ML-r2SCAN+U gives Mg3O2F4 in P42/mnm a highest zone-center longitudinal optical phonon frequency of 842 cm-1. ML-r2SCAN+rVV10 gives C4F8N2O4Pb in C2/m a highest zone-center longitudinal optical phonon frequency of 1855 cm-1. ML-DFT (r2SCAN) gives Ga2SnRhCl6O2F in P-1 a highest zone-center longitudinal optical phonon frequency of 858 cm-1. ML-r2SCAN+rVV10 gives CaI2 (calcium iodide) in Pbca a highest zone-center longitudinal optical phonon frequency of 212 cm-1. ML-r2SCAN+rVV10 gives Br2O7Ti in Cmc21 a highest zone-center longitudinal optical phonon frequency of 967 cm-1. ML-r2SCAN+U predicts that GeMgO6S2Zn2 in R3m has a highest zone-center longitudinal optical phonon frequency of 930 cm-1. ML-r2SCAN+U predicts that ordered Sr1.5Ca0.5GeO4 in P4mm has a highest zone-center longitudinal optical phonon frequency of 830 cm-1. ML-r2SCAN+rVV10 gives Cs2GeO4 in C2/m a highest zone-center longitudinal optical phonon frequency of 936 cm-1. ML-DFT (r2SCAN) gives Sc7MoB24O48 in P1 a highest zone-center longitudinal optical phonon frequency of 1683 cm-1. ML-r2SCAN+rVV10 gives MoO3 in C2/m a highest zone-center longitudinal optical phonon frequency of 1057 cm-1. ML-r2SCAN+rVV10 predicts that MnZr6Br12 in R-3 has a highest zone-center longitudinal optical phonon frequency of 323 cm-1. ML-DFT (r2SCAN) predicts that KHg3F7 (potassium mercury fluoride) in C2/m has a highest zone-center longitudinal optical phonon frequency of 441 cm-1. ML-DFT (r2SCAN) predicts that HfOSe in P4/nmm has a highest zone-center longitudinal optical phonon frequency of 631 cm-1. ML-DFT (r2SCAN) predicts that GeKO4Sm in Pnma has a highest zone-center longitudinal optical phonon frequency of 846 cm-1. ML-DFT (r2SCAN) gives RbLuO2 (rubidium lutetium oxide) in R-3m a highest zone-center longitudinal optical phonon frequency of 523 cm-1. ML-r2SCAN+U predicts that Sr8Pd2Ru2O13 in C2/m has a highest zone-center longitudinal optical phonon frequency of 720 cm-1. ML-DFT (r2SCAN) gives K2LiAlO3 (potassium lithium aluminum oxide) in Pmm2 a highest zone-center longitudinal optical phonon frequency of 864 cm-1. ML-DFT (r2SCAN) gives Ba3Sc2NpO9 (barium scandium neptunium oxide) in P-3m1 a highest zone-center longitudinal optical phonon frequency of 763 cm-1. ML-r2SCAN+rVV10 gives Ba6PdS5 (barium palladium sulfide) in C2/m a highest zone-center longitudinal optical phonon frequency of 241 cm-1. ML-DFT (r2SCAN) gives Hf2N2S in P-3m1 a highest zone-center longitudinal optical phonon frequency of 695 cm-1. ML-r2SCAN+rVV10 predicts that SrBr2 in P21/c has a highest zone-center longitudinal optical phonon frequency of 180 cm-1. ML-DFT (r2SCAN) predicts that CdScRhO4 (cadmium scandium rhodium oxide) in Imma has a highest zone-center longitudinal optical phonon frequency of 641 cm-1. ML-DFT (r2SCAN) gives CaHf3O6 (calcium hafnium oxide) in Ama2 a highest zone-center longitudinal optical phonon frequency of 726 cm-1. ML-DFT (r2SCAN) gives BaZr(GaO3)2 in R-3c a highest zone-center longitudinal optical phonon frequency of 763 cm-1.